Surrogate-model predictions for materials that may not exist (not first-principles results).

Calculations on Fm-3m ZrO2(110) on Pa-3 RuTe2(110), fit 2 with ML-r2SCAN+rVV10 with HSE06 band edges yield a valence band offset (film relative to the substrate) of -2.06 eV.

With ML-r2SCAN+rVV10 with HSE06 band edges, we obtain for the cubic calcium pyroniobate (110)/tetragonal zinc aluminum selenide (100) heterojunction a valence band offset (film relative to the substrate) of 1.04 eV.

Calculations on Cmcm SnSe(010) on Pm-3m BaSiO3(100), fit 2 with ML-r2SCAN+rVV10 with HSE06 band edges yield a valence band offset (film relative to the substrate) of 2.79 eV.

With ML-r2SCAN+rVV10 with HSE06 band edges, we obtain for Fm-3m NaBr(100) on F-43m BN(110) a valence band offset (film relative to the substrate) of 0.96 eV.

Calculations on the monoclinic hafnium trisulfide (001)/cubic potassium hexachlorostannate (110) heterojunction with ML-r2SCAN+rVV10 with HSE06 band edges yield a valence band offset (film relative to the substrate) of 1.85 eV.

Calculations on the cubic SiC2N4(100)/cubic zinc oxide (100) heterojunction with ML-r2SCAN+rVV10 with HSE06 band edges yield a valence band offset (film relative to the substrate) of 0.06 eV.

With ML-r2SCAN+rVV10 with HSE06 band edges, we obtain for the rhombohedral antimony telluride (0001)/Be2VN3(100) (Cmc2_1) heterojunction a valence band offset (film relative to the substrate) of 1.28 eV.

With ML-r2SCAN+rVV10 with HSE06 band edges, we obtain for F-43m ZnSe(100) on Pna21 MgSiN2(100) a valence band offset (film relative to the substrate) of 0.83 eV.

With ML-r2SCAN+rVV10 with HSE06 band edges, we obtain for the tetragonal silver gallium telluride (110)/cubic barium stannate (110) heterojunction a valence band offset (film relative to the substrate) of 2.79 eV.

With ML-r2SCAN+rVV10 with HSE06 band edges, we obtain for the tetragonal copper(I) sulfide (100)/monoclinic hafnium triselenide (001) heterojunction a valence band offset (film relative to the substrate) of 0.05 eV.

Calculations on the rhombohedral KSmS2(10-14)/cubic cadmium sulfide (110) heterojunction with ML-r2SCAN+rVV10 with HSE06 band edges (remark: 4f levels left out) yield a valence band offset (film relative to the substrate) of -0.17 eV.

With ML-r2SCAN+rVV10 with HSE06 band edges, we obtain for the trigonal MgO2H2(0001)/hexagonal silicon nitride (10-10) heterojunction a valence band offset (film relative to the substrate) of -2.59 eV.

Calculations on R-3 ZnPtF6(01-12) on Fm-3m YN(100) with ML-r2SCAN+rVV10 with HSE06 band edges yield a valence band offset (film relative to the substrate) of -3.00 eV.

With ML-r2SCAN+rVV10 with HSE06 band edges, we obtain for the monoclinic hafnium triselenide (101)/monoclinic barium orthotitanate (010) heterojunction a valence band offset (film relative to the substrate) of 1.69 eV.

With ML-r2SCAN+rVV10 with HSE06 band edges, we obtain for Pbcn AlTaO4(001) on P42/mmc PtS(110) a valence band offset (film relative to the substrate) of -3.23 eV.

With ML-r2SCAN+rVV10 with HSE06 band edges, we obtain for the tetragonal copper indium sulfide (110)/rhombohedral alumina(11-23) heterojunction a valence band offset (film relative to the substrate) of 2.78 eV.

Calculations on I41/a BaWO4(001) on Pnma Ca2Si(100), fit 3 with ML-r2SCAN+rVV10 with HSE06 band edges yield a valence band offset (film relative to the substrate) of -5.49 eV.

Calculations on P-3m1 ZrS2(0001) on Pmc21 AlGaN2(010) [wurtzite (10-10)] with ML-r2SCAN+rVV10 with HSE06 band edges yield a valence band offset (film relative to the substrate) of 0.18 eV.

With ML-r2SCAN+rVV10 with HSE06 band edges, we obtain for the cubic rubidium bromide (100)/orthorhombic GeAsSe(001) heterojunction a valence band offset (film relative to the substrate) of -0.65 eV.

Calculations on the hexagonal tungsten disulfide (0001)/rhombohedral calcium cyanamide (01-12) heterojunction with ML-r2SCAN+rVV10 with HSE06 band edges yield a valence band offset (film relative to the substrate) of 0.10 eV.

Calculations on Fm-3m CrN(100) on Pm-3m BaSnO3(100) with ML-r2SCAN+rVV10 with HSE06 band edges yield a valence band offset (film relative to the substrate) of 2.35 eV.

With ML-r2SCAN+rVV10 with HSE06 band edges, we obtain for the rhombohedral RbLaSe2(0001)/trigonal praseodymium(III) oxide (01-11) heterojunction, coincidence cell 2 (remark: 4f levels left out) a valence band offset (film relative to the substrate) of 3.30 eV.

With ML-r2SCAN+rVV10 with HSE06 band edges, we obtain for the cubic SrN2O6(100)/cubic cesium chloride (110) heterojunction a valence band offset (film relative to the substrate) of -2.12 eV.

With ML-r2SCAN+rVV10 with HSE06 band edges, we obtain for I4/mmm K2MgH4(001) on Pnma BaSnO3(010) a valence band offset (film relative to the substrate) of 0.15 eV.

With ML-r2SCAN+rVV10 with HSE06 band edges, we obtain for the cubic potassium chloride (100)/cubic lead fluoride (110) heterojunction, coincidence cell 2 a valence band offset (film relative to the substrate) of -0.07 eV.

With ML-r2SCAN+rVV10 with HSE06 band edges, we obtain for the trigonal praseodymium(III) oxide (01-11)/rhombohedral rhodium trifluoride (01-12) heterojunction (remark: 4f levels left out) a valence band offset (film relative to the substrate) of 0.67 eV.

With ML-r2SCAN+rVV10 with HSE06 band edges, we obtain for the rhombohedral SrNiF6(11-20)/cubic lithium hydride (100) heterojunction a valence band offset (film relative to the substrate) of -2.68 eV.

Calculations on the orthorhombic Ag3PSe4(010)/tetragonal lanthanum oxytelluride (101) heterojunction with ML-r2SCAN+rVV10 with HSE06 band edges yield a valence band offset (film relative to the substrate) of -0.95 eV.

With ML-r2SCAN+rVV10 with HSE06 band edges, we obtain for the tetragonal Si3Ge(110) [diamond structure (100)]/tetragonal rubidium tetrafluoroaluminate (001) heterojunction a valence band offset (film relative to the substrate) of 3.20 eV.

With ML-r2SCAN+rVV10 with HSE06 band edges, we obtain for the cubic beryllium telluride (100)/tetragonal zinc diphosphide (001) heterojunction a valence band offset (film relative to the substrate) of 0.75 eV.

With ML-r2SCAN+rVV10 with HSE06 band edges, we obtain for the cubic ruthenium disulfide (100)/cubic strontium titanate (100) heterojunction a valence band offset (film relative to the substrate) of 0.45 eV.

With ML-r2SCAN+rVV10 with HSE06 band edges, we obtain for the cubic barium oxide (100)/titanium dioxide (110) (P4_2/mnm) heterojunction a valence band offset (film relative to the substrate) of 2.35 eV.